Compound; Space group; Case; Theory; Remark; Result
Ir₆Sr₂Ni(110) surface; #225; -; ML-DFT (r2SCAN); -; electron work function 3.5 eV
MgAl₂O₄ (100)/MoSe₂ (0001) stack; -; -; ML-r2SCAN+rVV10 with HSE06 band edges; -; barrier height for holes going from MgAl₂O₄ to MoSe₂ -3.4 eV
interface of β-Al₀.₂₅In₀.₅Ga₁.₂₅O₃ with β-Al₁.₅In₀.₂₅Ga₀.₂₅O₃, (010) orientation, at the in-plane lattice constant of β-Al₀.₂₅In₀.₂₅Ga₁.₅O₃; -; -; an ML model of a dielectric-dependent hybrid + spin-orbit coupling; this method failed a lab check; barrier height for holes going from β-Al₀.₂₅In₀.₅Ga₁.₂₅O₃ to β-Al₁.₅In₀.₂₅Ga₀.₂₅O₃ 0.3 eV
Pnnm CuSe2(101) on P63mc GaN(10-10); -; -; ML-r2SCAN+rVV10; this method failed a lab check; work of separation 1.0 J/m²
Tm₁₀Mn₃ReS₆O₁₈; #17; -; ML-PBEsol+U; -; electronic contribution to the dielectric constant 6.1
DyCu₄Ag; #216; -; ML-DFT-PBEsol; -; bulk modulus B0 129 GPa
Bi (01-12)/ML WS₂; -; -; ML-r2SCAN+rVV10; -; unrelaxed separation energy per unit area 0.3 J/m²
interface between amorphous Ta₀.₆La₀.₄O₂.₁ and ML WSe₂; -; -; ML-r2SCAN with hybrid band edges; "a learned potential made the glass; this method failed a lab check"; conduction band discontinuity (Ta₀.₆La₀.₄O₂.₁ relative to WSe₂) 1.5 eV
Re₅B₆; #65; -; ML-DFT (r2SCAN); -; G 223 GPa
Ba₂MgBi₂; #36; temperature: 300; ML-r2SCAN+rVV10; -; isotope-pure κph at T = 300 K, averaged over directions (BTE, r2SCAN) 1.5 W/mK
ZrSi2 on GaAs(110); -; -; ML-DFT (r2SCAN); -; interfacial energy per unit area (γ_int) 0.6 J/m²
interface of In₀.₈₇₅Ga₀.₁₂₅As with In₀.₁₂₅Al₀.₆₂₅Ga₀.₂₅As₀.₁₈₇₅Sb₀.₈₁₂₅, (001) orientation, at the in-plane lattice constant of GaSb; -; -; ML-HSE06 + spin-orbit coupling; this method failed a lab check; barrier height for electrons going from In₀.₈₇₅Ga₀.₁₂₅As to In₀.₁₂₅Al₀.₆₂₅Ga₀.₂₅As₀.₁₈₇₅Sb₀.₈₁₂₅ 1.3 eV